# Estimates from a network trained on simulations for materials that may not exist

Compound, Space group, System, Theory, Surface energy [J/m2]
CuInSe2, #55, (031) surface plane, ML-r²SCAN+rVV10, 0.48